Estimates for ideal, clean interfaces

| compound | theory | remark | ideal work of separation [J m-2] |
|---|---|---|---|
| ThO2(110)/Ba3MgNb2O9(11-20) | ML-r2SCAN+rVV10 | - | 1.15 |
| hexagonal La(0001)/ScCl3(0001) | ML-r2SCAN+rVV10 | this method failed a lab check: work of separation | 0.71 |
| Fm-3m YH2(111) on Cmcm ZrGe2(010) | ML-r2SCAN+rVV10 | - | 2.38 |
| Ni3Si(110)/ThNi2(0001) | ML-r2SCAN+rVV10 | - | 4.86 |
| Cu2ZnSnS4(100)/KH(100) | ML-r2SCAN+rVV10 | - | 0.51 |
| ScRh3(111)/Os(0001) | ML-r2SCAN+rVV10 | - | 5.68 |
| InTe(111)/MgCu2(111) | ML-r2SCAN+rVV10 | - | 1.65 |
| TiAl3(001)/AuSn(10-10) | ML-r2SCAN+rVV10 | - | 2.36 |